Estimates for ideal, clean interfaces

CoB(001) (Pnma)/Cu(111) (Fm3̄m) interface
functional: ML-predicted r2SCAN+rVV10
work of separation per unit area: 3.51 J/m²

P6/mmm HfB2(10-11) on Pm-3m TbMg(110)
functional: ML-predicted r2SCAN+rVV10
work of separation per unit area: 2.69 J/m²

C2/c LuNbO4(22-1) on R-3m Sb2Te3(0001)
functional: ML-predicted r2SCAN+rVV10
work of separation per unit area: 0.38 J/m²

LiZn(111) (Fd3̄m)/GdSb(100) (Fm3̄m) interface
functional: ML-predicted r2SCAN+rVV10
work of separation per unit area: 1.23 J/m²

Au(100) (Fm3̄m)/KN₃(001) (I4/mcm) interface
functional: ML-predicted r2SCAN+rVV10
remark: this method failed a lab check: work of separation
work of separation per unit area: 0.41 J/m²

R-3m KYS2(0001) on Pnma YF3(101)
functional: ML-predicted r2SCAN+rVV10
work of separation per unit area: 0.34 J/m²

ScPt₃(100) (Pm3̄m)/Na(110) (Im3̄m) interface
functional: ML-predicted r2SCAN+rVV10
work of separation per unit area: 2.02 J/m²

Co₂MnSn(110) (Fm3̄m)/NiFe₂O₄(100) (Imma) [spinel (110)] interface
functional: ML-predicted r2SCAN+rVV10
remark: this method failed a lab check: work of separation
work of separation per unit area: 2.22 J/m²

Ni₂Si(100) (Pnma)/TaS₃(101̄) (P2₁/m) interface
functional: ML-predicted r2SCAN+rVV10
work of separation per unit area: 1.45 J/m²

P41212 SiO2(001) on I4/mmm Sr4As2O(001)
functional: ML-predicted r2SCAN+rVV10
work of separation per unit area: 2.95 J/m²

Li₃TaO₄(001) (C2/c)/ZnGa₂O₄(100) (Fd3̄m) interface
functional: ML-predicted r2SCAN+rVV10
work of separation per unit area: 1.62 J/m²

LuPd(110) (Pm3̄m)/ScAlN₂(100) (Pmc2₁) [wurtzite (11-20)] interface
functional: ML-predicted r2SCAN+rVV10
remark: this method failed a lab check: work of separation
work of separation per unit area: 1.99 J/m²

NdSe(100) (Fm3̄m)/PtSn(101̄1) (P6₃/mmc) interface
functional: ML-predicted r2SCAN+rVV10
work of separation per unit area: 2.09 J/m²

NbN(101̄0) (P6̄m2)/PdSi(111) (Pnma) interface
functional: ML-predicted r2SCAN+rVV10
work of separation per unit area: 1.93 J/m²

Fdd2 Ag2O3(010) on Fd-3m Y2Ti2O7(110)
functional: ML-predicted r2SCAN+rVV10
work of separation per unit area: 1.54 J/m²

Bi₄Se₃(0001) (R3̄m)/CrB₄(001) (Pnnm) interface
functional: ML-predicted r2SCAN+rVV10
work of separation per unit area: 1.13 J/m²

In(110) (I4/mmm)/Pd₁₃Te₃(100) (Fd3̄m) interface
functional: ML-predicted r2SCAN+rVV10
work of separation per unit area: 2.94 J/m²

TiSi₂(010) (Cmcm)/Ta₄N₅(100) (I4/m) interface
functional: ML-predicted r2SCAN+rVV10
work of separation per unit area: 3.36 J/m²

TiAl₃(112) (I4/mmm)/KAgO(101) (I4/mmm) interface
functional: ML-predicted r2SCAN+rVV10
remark: this method failed a lab check: work of separation
work of separation per unit area: 1.58 J/m²

TaRu(101) (P4/mmm)/CsF(100) (Fm3̄m) interface
functional: ML-predicted r2SCAN+rVV10
remark: this method failed a lab check: work of separation
work of separation per unit area: 1.13 J/m²

HfO₂(001) (P4₂/nmc)/SrHCl(001) (P4/nmm) interface
functional: ML-predicted r2SCAN+rVV10
work of separation per unit area: 0.31 J/m²

FeAs₂(001) (Pnnm)/AlInN₂(100) (Pmc2₁) [wurtzite (11-20)] interface
functional: ML-predicted r2SCAN+rVV10
work of separation per unit area: 2.17 J/m²

Pnma MoGe2(100) on P63mc Ru7B3(11-20)
functional: ML-predicted r2SCAN+rVV10
work of separation per unit area: 3.99 J/m²

In(110) (I4/mmm)/CsH(100) (Fm3̄m) interface
functional: ML-predicted r2SCAN+rVV10
remark: this method failed a lab check: work of separation
work of separation per unit area: 0.5 J/m²

MgAl₂Se₄(0001) (R3̄m)/HfSe₂(0001) (P3̄m1) interface
functional: ML-predicted r2SCAN+rVV10
work of separation per unit area: 0.27 J/m²

NbGa₃(101) (I4/mmm)/MgCu₂(110) (Fd3̄m) interface
functional: ML-predicted r2SCAN+rVV10
work of separation per unit area: 3.22 J/m²

Pm-3m Ti3AlN(100) on P63/mmc AuSn(10-11)
functional: ML-predicted r2SCAN+rVV10
work of separation per unit area: 2.51 J/m²

Hf₂S(0001) (P6₃/mmc)/Ti₅Al₂C₃(0001) (R3̄m) interface
functional: ML-predicted r2SCAN+rVV10
work of separation per unit area: 3.67 J/m²

Ba₂Nb₅O₉(001) (P4/mmm)/LaOS(111) (Cmce) interface
functional: ML-predicted r2SCAN+rVV10
remark: this method failed a lab check: work of separation
work of separation per unit area: 1.27 J/m²

LaSb(100) (Fm3̄m)/Ca(111) (Fm3̄m) interface
functional: ML-predicted r2SCAN+rVV10
work of separation per unit area: 1.19 J/m²

Ni₃Se₂(112̄0) (R32)/Nb₃Al₂C(110) (P4₁32) interface
functional: ML-predicted r2SCAN+rVV10
work of separation per unit area: 4.36 J/m²

Pb(111) on MoB(112) (α-MoB structure)
functional: ML-predicted r2SCAN+rVV10
remark: this method has passed no lab check, and failed one on pairs that react
interface separation energy: 1.73 J/m²